Rough figures, taken from calculations and perturbed at random

According to approximate HSE06, substitutional F on the O sublattice beside a F atom occupying an O site in bixbyite Sc2O3 has a ε(-1/-2) − E_V of 5.58 eV.
At the approximate HSE06 level, a complex of P on the N sublattice and an empty N lattice site at nearest-neighbour separation in wurtzite GaN shows a binding energy (positive if they attract) (P_N(0) + v_N(+1) → P_N–v_N(+1)) of 0.38 eV.
At the approximate HSE06 level, Cd substituting for Ga next to a missing Ga atom in zinc-blende GaP (remark: Cd_Ga–v_Ga(0) can rearrange into a lower defect; the host may rearrange around Cd_Ga–v_Ga(0); Cd_Ga–v_Ga can rearrange into a lower defect) shows a transition level for 0/-2 relative to the VBM of 1.42 eV.
At the approximate HSE06 level, S occupying one O site as a nearest neighbour of F substituting for O in α-quartz SiO2 shows a complex binding energy with E_F at the conduction band's bottom of 0.52 eV.
According to approximate HSE06, Al on La's site next to a vacancy of O in hexagonal La2O3 (P-3m1) has a position of the +1/0 level above the VBM of 4.77 eV.
According to approximate HSE06, a single Ti atom replacing Mo and C on the S sublattice on neighbouring sites in bulk 2H-MoS2 has a binding energy (positive if they attract) (C_S(0) + Ti_Mo(-2) → C_S–Ti_Mo(-2)) of -0.08 eV.
At the approximate HSE06 level, the Lu-on-Hf substitution paired with the Mg-on-Hf substitution at nearest-neighbour distance in baddeleyite-type HfO2 (remark: the host may rearrange around Lu_Hf–Mg_Hf(0); the host may rearrange around Lu_Hf–Mg_Hf(-1)) shows a transition level for 0/-1 relative to the VBM of 1.23 eV.
At the approximate HSE06 level, Y replacing a Ge atom beside a Hf atom occupying a Ge site in α-quartz GeO2 (P3121) (remark: the host may rearrange around Hf_Ge–Y_Ge(+1); a lower state of Hf_Ge–Y_Ge(+1) may be missing; Y_Ge can rearrange into a lower defect; the host may rearrange around Y_Ge(+1)) shows a binding energy (attraction positive) for Hf_Ge(0) + Y_Ge(+1) → Hf_Ge–Y_Ge(+1) of 0.24 eV.